According to ML-r²SCAN+rVV10, Mg₄TeSe₂S (space group Pmm2, #25) has a net spin moment of 0.000 μB per atom.
According to ML-r²SCAN, Sc₁₅CdAl₁₆ (space group Cm, #8) has a net spin moment of 0.001 μB per atom.